Surrogate-model predictions for possibly hypothetical materials (not calculations)

formula, space group, theory, result
BaCaPBr, P4̄m2, ML-r²SCAN and r²SCAN+rVV10, electronic part of the relative permittivity (ε_el) 4.7
Ba₂Sb₂O₇, Fd3̄m, ML-r2SCAN, high-frequency dielectric constant ε_∞ (r2SCAN) 4.6
KRbSnPbF10, C2/c, ML-HSE06, electronic part of the relative permittivity (ε_el) 2.0
Bi₂MnTiO₆, P2₁, ML-r²SCAN+U and HSE06, electronic part of the relative permittivity (ε_el) 5.4
Mg₂ZnFe₃F₁₅, P1̄, ML-r²SCAN+U and HSE06, electronic part of the relative permittivity (ε_el) 2.2
BaVO₂(AsO₄), P2₁/c, ML-HSE06, electronic part of the relative permittivity (ε_el) 3.4
Mg(BrO₃)₂·H₂O, P2₁/c, ML-r²SCAN0, electronic part of the relative permittivity (ε_el) 2.6
K₂Sr₂Ti₂O₇, P3̄, ML-r2SCAN, high-frequency dielectric constant ε_∞ (r2SCAN) 3.2
Ca(AsF₆)F, Imma, ML-r²SCAN and HSE06, electronic part of the relative permittivity (ε_el) 1.9
Bi2ZrO5, P-4, ML-HSE06, electronic part of the relative permittivity (ε_el) 5.2
Sr₂CaTeO₆, Fm3̄m, ML-r2SCAN, high-frequency dielectric constant ε_∞ (r2SCAN) 3.4
Ba4OSe2S, Imma, ML-r2SCAN, electronic part of the relative permittivity (ε_el) 4.6
CaLaAsSe, R3m, ML-HSE06, electronic part of the relative permittivity (ε_el) 7.8
Cs₁₅Cd₃Ir₃Au₂Br₁₈Cl₁₀, P1̄, ML-HSE06, electronic part of the relative permittivity (ε_el) 3.0
BaPtS₆, P1̄, ML-r2SCAN, high-frequency dielectric constant ε_∞ (r2SCAN) 6.3
TaVO₅, C2, ML-r2SCAN, high-frequency dielectric constant ε_∞ (r2SCAN) 4.7
C₆H₄AgN₃O₃, P2₁/c, ML-r2SCAN, high-frequency dielectric constant ε_∞ (r2SCAN) 3.3
Ag5MnF8, P21/c, "ML-HSE06, on the structure from r²SCAN+U", electronic part of the relative permittivity (ε_el) 3.1
Sr₃HoRu₂O₉, P6₃/mmc, ML-HSE06, electronic part of the relative permittivity (ε_el) 5.4
Ca₅As₂OS, Cmc2₁, ML-HSE06, electronic part of the relative permittivity (ε_el) 6.2
Ti15SnO32, P-4m2, ML-r2SCAN, electronic part of the relative permittivity (ε_el) 5.8
Hg₃As₂S₆, P3̄, ML-r²SCAN and r²SCAN+rVV10, electronic part of the relative permittivity (ε_el) 7.5
Mn2ZrS6, P-3m1, ML-r2SCAN, high-frequency dielectric constant ε_∞ (r2SCAN) 13
Sr₇Al₂Se₉, P312, ML-r²SCAN and r²SCAN+rVV10, electronic part of the relative permittivity (ε_el) 4.9
LuRbO₂, P6₃/mmc, ML-r2SCAN, electronic part of the relative permittivity (ε_el) 3.6
Pr₉Y₃AlBi₃O₂₄, P2₁/m, ML-HSE06, electronic part of the relative permittivity (ε_el) 4.1
Sr3PbSeS3, P4/mmm, ML-r²SCAN and r²SCAN+rVV10, electronic part of the relative permittivity (ε_el) 6.9
Th₂Ta₆O₁₉, P2₁/c, ML-r2SCAN, high-frequency dielectric constant ε_∞ (r2SCAN) 4.9
Mn₂Tl₄Te₂W₅O₂₄, R3, ML-r2SCAN, high-frequency dielectric constant ε_∞ (r2SCAN) 5.4
Mg₂BeSeO₂, Cmc2₁, ML-r2SCAN, high-frequency dielectric constant ε_∞ (r2SCAN) 3.6
La3Mn3GeW2O14, P1, ML-HSE06, electronic part of the relative permittivity (ε_el) 4.6
USeO₆, P2₁/c, ML-r2SCAN, high-frequency dielectric constant ε_∞ (r2SCAN) 3.3